NaLi7O4 (R-3m, No. 166) / ML-r2SCAN / ε_inf 2.71
Ru2Cl3F3 (Pna21, No. 33) / ML-HSE06 / ε_inf 5.24
SrSc2O4 (Pnma) / ML-r2SCAN / ε_inf 4.18
Bi2TlF12 (P-1, No. 2) / ML-HSE06 / ε_inf 2.53
LaYGa2O6 (Ibca) / ML-r2SCAN / r2SCAN electronic dielectric constant 4.02
Am2O3 (R-3c, No. 167) / ML-HSE06, on the structure from r2SCAN+U / ε_inf 5.01
Ca4Ti6O19 (I23, No. 197) / ML-HSE06 / ε_inf 3.99
K2Th2SnTe6 (C2/m) / ML-r2SCAN and r2SCAN+rVV10 / ε_inf 7.09
Ca4MnS5 (I-4, No. 82) / ML-r2SCAN / r2SCAN electronic dielectric constant 3.72
HoTlGeS3 (Cmc21, No. 36) / ML-r2SCAN and r2SCAN+rVV10 / ε_inf 7.88
Pr4Er2MoO12 (Pm, No. 6) / ML-HSE06 / ε_inf 4.20
BaSr2Po3 (P-3m1) / ML-r2SCAN / r2SCAN electronic dielectric constant 6.06
HfIrAs (F-43m, No. 216) / ML-HSE06 / ε_inf 15.5
Sn5(PO4)6 (R3, No. 146) / ML-HSE06 / ε_inf 2.84
Ga2Mg12Cd4InAlSe18 (Pm, No. 6) / ML-r2SCAN / r2SCAN electronic dielectric constant 5.40
Ba3YInS6 (R-3c) / ML-r2SCAN / r2SCAN electronic dielectric constant 5.34
Ba3InS4Br (P21/m, No. 11) / ML-HSE06 / ε_inf 4.42
LaNbO4 (P21) / ML-HSEsol / ε_inf 4.63
WOS (Pnnm, No. 58) / ML-r2SCAN / r2SCAN electronic dielectric constant 9.3
BaAg2SnSe4 (Ama2, No. 40) / ML-r2SCAN / r2SCAN electronic dielectric constant 6.95
AgCuAl2Te4 (I-42m, No. 121) / ML-HSE06 / ε_inf 7.60
SrGaSnH (P63/mmc) / ML-r2SCAN / r2SCAN electronic dielectric constant 14.6
Ag2MgGaF7 (Imma, No. 74) / ML-HSE06 / ε_inf 2.34
LuAgZn2Te4 (R3m, No. 160) / ML-r2SCAN / r2SCAN electronic dielectric constant 8.3